Estimated by a model fitted to DFT

Calculations on SrNbO3(010)/Ni3Sn4(001) with estimated r²SCAN+rVV10 yield an interfacial work of separation of 1.76 J m-2.

Calculations on IrO2(100)/ScB2(10-11) with estimated r²SCAN+rVV10 yield an interfacial work of separation of 4.56 J m-2.

Calculations on P-3m1 BaMg2P2(0001) on Pnma SrCaSi(100) with estimated r²SCAN+rVV10 yield an interfacial work of separation of 1.07 J m-2.

With estimated r²SCAN+rVV10, we obtain for MoN(10-10)/KH(100) (remark: this method failed a lab check: work of separation) an interfacial work of separation of 1.01 J m-2.

Calculations on BaAg2(011)/Ti3AlC2(0001) with estimated r²SCAN+rVV10 yield an interfacial work of separation of 2.04 J m-2.

With estimated r²SCAN+rVV10, we obtain for FeAl6(001)/TiO2(110) (P42/mnm) (remark: this method failed a lab check: work of separation) an interfacial work of separation of 1.65 J m-2.

With estimated r²SCAN+rVV10, we obtain for ZrNi3(10-10)/Fe3O4(111) an interfacial work of separation of 3.22 J m-2.

With estimated r²SCAN+rVV10, we obtain for WC(10-11)/Fe3Al2Si4(010) an interfacial work of separation of 3.98 J m-2.

With estimated r²SCAN+rVV10, we obtain for TiH2(101)/FeNi3(110) an interfacial work of separation of 3.56 J m-2.

With estimated r²SCAN+rVV10, we obtain for Pm-3m RuAl(100) on P42/mnm CoGa3(100) an interfacial work of separation of 4.59 J m-2.

Calculations on TiSe(10-10)/Ti5Se4(110) with estimated r²SCAN+rVV10 yield an interfacial work of separation of 1.03 J m-2.

With estimated r²SCAN+rVV10, we obtain for YPd3(100)/MnPd(110) an interfacial work of separation of 3.38 J m-2.

Calculations on CoPt(101)/Hf3Si2(100) with estimated r²SCAN+rVV10 yield an interfacial work of separation of 3.98 J m-2.

Calculations on Fm-3m CsF(110) on C2/m AlWO4(20-1) with estimated r²SCAN+rVV10 yield an interfacial work of separation of 0.42 J m-2.

Calculations on NbGa3(112)/NiS(11-20) with estimated r²SCAN+rVV10 yield an interfacial work of separation of 1.97 J m-2.

With estimated r²SCAN+rVV10, we obtain for YGa2(11-20)/trigonal La2O3(01-11) (remark: this method failed a lab check: work of separation) an interfacial work of separation of 1.43 J m-2.